Crystal  Symmetry  Method  Conduction spin splitting coefficient α [eV Å]
rhombohedral TiMoNa₂O₆  R3, #146  ML-r2SCAN + spin-orbit coupling  0.0937
monoclinic InTl₂K₃S₆  C2/m, #12  ML-r2SCAN + spin-orbit coupling  0.0000
triclinic Hg₆H₈O₄Zn  P-1, #2  ML-r2SCAN + spin-orbit coupling  0.0000
monoclinic CrY₂N₄  P2₁/m, #11  ML-r2SCAN + spin-orbit coupling  0.0000
monoclinic SnBaIn₂O₆  P2₁/c, #14  ML-r2SCAN + spin-orbit coupling  0.0000
rhombohedral Ti₄SnV₆O₂₄  R-3, #148  ML-r2SCAN + spin-orbit coupling  0.0000
triclinic Ca₅Sr₆Si₂Te₄Se₄  P-1, #2  ML-r2SCAN + spin-orbit coupling  0.0000
triclinic C₂₆H₁₆N₈O₄  P-1, #2  ML-r2SCAN + spin-orbit coupling  0.0000